Rough figures, taken from calculations and perturbed at random

formula  system  method  neutral-state association energy [eV]
wurtzite GaN  Mn at a Ga site next to O in place of one N atom  approximate HSE06  2.9